| Crystal | Symmetry | Method | Elastic stiffness C66 [GPa] |
|---|---|---|---|
| La5V2O12 | C2 | ML-r²SCAN+U | 55 |
| CaP2O6 | C2/c | ML-r²SCAN+U | 23 |
| tetragonal Mg9CuAg2Rh12 | #139 | ML-DFT (r2SCAN) | 59 |
| monoclinic C14H16ZnN2O6 | #14 | ML-r²SCAN+rVV10 | 9 |
| monoclinic CuZn2IrO6 | #14 | ML-r²SCAN+rVV10 | 66 |
| tetragonal MoCoSi | #129 | ML-DFT (r2SCAN) | 191 |
| tetragonal Zr4F3Ir | #123 | ML-DFT (r2SCAN) | 60 |
| tetragonal Ca4Nb4AgSO18 | #99 | ML-DFT (r2SCAN) | 45 |
| orthorhombic CaSn | #63 | ML-DFT (r2SCAN) | 21 |
| tetragonal Sc3MnN5 | #140 | ML-DFT (r2SCAN) | 105 |
| Ba2Pt3InGa4 | P-4m2 | ML-DFT (r2SCAN) | 11 |
| orthorhombic Mg2ZnAl3 | #63 | ML-DFT (r2SCAN) | 27 |
| monoclinic La6Pt5Au | #12 | ML-DFT (r2SCAN) | 27 |
| monoclinic Y6In2SbS3 | #12 | ML-r²SCAN+rVV10 | 35 |
| tetragonal Ta5SnMn4 | #123 | ML-DFT (r2SCAN) | 83 |
| C12H12Ni3N8 | P-1 | ML-r²SCAN+rVV10 | 11 |
| monoclinic Ca2MnBi2 | #12 | ML-DFT (r2SCAN) | 23 |
| monoclinic Sr2V3O8 | #12 | ML-r²SCAN+U | 28 |
| tetragonal Mn(BH4)2 | #118 | ML-DFT (r2SCAN) | 14 |
| Tl4GeO4 | Cc | ML-r²SCAN+rVV10 | 9 |
| monoclinic Cs3AlO3 | #12 | ML-DFT (r2SCAN) | 8 |
| Dy4Zr3O12 | Cc | ML-DFT (r2SCAN) | 85 |
| Ti3RhN | Imma | ML-DFT (r2SCAN) | 92 |
| tetragonal YZn2Ni | #123 | ML-DFT (r2SCAN) | 39 |
| orthorhombic CrNbMo2B2 | #38 | ML-DFT (r2SCAN) | 211 |
| monoclinic MgCo2TeO6 | #4 | ML-DFT (r2SCAN) | 60 |
| tetragonal AgGaSnS4 | #82 | ML-r²SCAN+rVV10 | 21 |
| tetragonal Pd4Pt4Cd | #139 | ML-DFT (r2SCAN) | 38 |
| triclinic HfZr2Cu3F18 | #2 | ML-DFT (r2SCAN) | 28 |
| YLiTiS4 | Imma | ML-DFT (r2SCAN) | 23 |
| orthorhombic Sc6PtAg5 | #71 | ML-DFT (r2SCAN) | 42 |
| monoclinic Th5Mo | #12 | ML-DFT (r2SCAN) | 34 |